# Estimates from a network trained on simulations for possibly hypothetical materials (not first-principles results)

When amorphous SiO2/HfO2 with an oxide layer of 50% Ce and 50% W, at 3.6×10¹⁴ cations/cm² is calculated with ML-DFT-r2SCAN (remark: a learned potential made the glass; this method failed a lab check; the HfO2 is largely crystalline), the threshold-voltage change (ΔVTH) is -0.474 V.